Properties predicted by machine learning.

Calculations on Li6IBr5 (space group C2/m) with ML-r²SCAN+rVV10 yield a distance to the next valence band of 0.01 eV.
With ML-r²SCAN+rVV10, we obtain for ReTeSCl4 (space group P-1) a distance to the next valence band of 0.01 eV.
With ML-DFT-r2SCAN, we obtain for Ca5P4O15 (space group P-3m1) a distance to the next valence band of 0.01 eV.
Calculations on AgBa2IO6 (space group Fm-3m) with ML-DFT-r2SCAN yield a distance to the next valence band of 0.00 eV.
Calculations on CaSrMgS3 (space group Pnma) with ML-r²SCAN+rVV10 yield a distance to the next valence band of 0.00 eV.
With ML-DFT-r2SCAN, we obtain for Mo3CuEr4Y8O24 (space group P-1) a distance to the next valence band of 0.06 eV.
With ML-DFT-r2SCAN, we obtain for IrPTe (space group P213) a distance to the next valence band of 0.23 eV.
With ML-DFT-r2SCAN, we obtain for Sc2Si2O7 (space group Fd-3m) a distance to the next valence band of 0.00 eV.
With ML-r²SCAN+rVV10, we obtain for Re3SiAs6 (space group Cm) a distance to the next valence band of 0.15 eV.
With ML-DFT-r2SCAN, we obtain for LaAsS3 (space group P21/m) a distance to the next valence band of 0.31 eV.
With ML-DFT-r2SCAN, we obtain for BaMnTaN3 (space group Pna21) a distance to the next valence band of 0.00 eV.
With ML-r²SCAN+rVV10, we obtain for C7SI3Br3N2 (space group P21/m) a distance to the next valence band of 0.01 eV.
Calculations on CaSr2In2P4 (space group C2/m) with ML-r²SCAN+rVV10 yield a distance to the next valence band of 0.57 eV.
With ML-DFT-r2SCAN, we obtain for Tl4Ho2Si3SeO14 (space group Amm2) a distance to the next valence band of 0.02 eV.
Calculations on BaTlRbCl6 (space group P-31c) with ML-r²SCAN+rVV10 yield a distance to the next valence band of 0.00 eV.
With ML-r²SCAN+rVV10, we obtain for C14H16N2S2 (space group P21/c) a distance to the next valence band of 0.00 eV.